1. (100)-oriented BiCa₂HoO₆ surface (P-4m2), from the bulk band edges: ML-r2SCAN+U (remark: 4f levels left out) IP 6.23 eV
2. In6IrI10 (P-1), (010) surface, from the bulk band edges: ML-r2SCAN+rVV10 IP 5.41 eV
3. (102)-oriented Cd₃MgS₄ surface (I-42m), from the bulk band edges: ML-HSE06 hybrid DFT IP 6.87 eV
4. (10-11)-oriented BaF₆Si surface (R-3m), from the bulk band edges: ML-r2SCAN meta-GGA IP 8.99 eV
5. (011)-oriented O₃SiZn surface (P-1), from the bulk band edges: ML-HSE06 hybrid DFT IP 8.91 eV
6. (010)-oriented O₄SbTa surface (P2/c), from the bulk band edges: ML-r2SCAN meta-GGA IP 5.86 eV
7. Li3SiTe3 (C2/m), (001) surface, from the bulk band edges: ML-HSE06 hybrid DFT IP 5.09 eV
8. (101)-oriented AsKO₄Sr surface (Pnma), from the bulk band edges: ML-HSE06 hybrid DFT IP 6.57 eV
9. (001)-oriented HgO₇P₂Sr surface (P-1), from the bulk band edges: ML-HSE06 hybrid DFT IP 7.86 eV
10. (10-1)-oriented Hf₂S₅Se surface (Pm), from the bulk band edges: ML-HSE06 hybrid DFT IP 5.98 eV
11. (001)-oriented LaN₃Ni surface (C2/m), from the bulk band edges: ML-HSE06 hybrid DFT IP 4.34 eV
12. (001)-oriented GeIn₂S₄ surface (Pnma), from the bulk band edges: ML-HSE06 hybrid DFT IP 6.14 eV